| formula | space group | case | method | remark | result |
|---|---|---|---|---|---|
| LaTe/6H-SiC(0001) | - | - | ML-r²SCAN with HSE06 band edges | this method failed a lab check | electron barrier 0.7 eV |
| Mg4Nb6N12S | I-43m | - | ML-hybrid DFT (HSE06) | - | electronic permittivity 7.1 |
| ordered Cd0.5Zn0.5Sb0.5As0.5 | Pca2_1, orthorhombic | - | ML-GW (G₀W₀@r²SCAN) | - | predicted band gap 0.6 eV |
| amorphous Si54Ca46 oxynitride with 31% N | - | - | ML-r²SCAN+rVV10 | a learned potential made the glass | Young's modulus 97 GPa |
| V3Mo2Si3C | P63/mcm | (11-22) surface | ML-DFT (r2SCAN) | - | surface energy 2.4 J/m² |
| NaCa3Y6InTe13 (111) | P2/m, monoclinic | - | ML-DFT (r2SCAN) | - | surface energy 0.4 J/m² |
| SrLa2HfTe6 | P3_112, trigonal | - | ML-r²SCAN+rVV10 | - | shear modulus 17 GPa |
| Ga4SnBi2Te | I-42m, tetragonal | - | ML-QSGW | - | predicted band gap 0.3 eV |